## tetragonal InClO2 [P4_2/ncm]
ML-r2SCAN+rVV10 shifted to the HSE06 gap results
ordinary refractive index at 589 nm: 1.9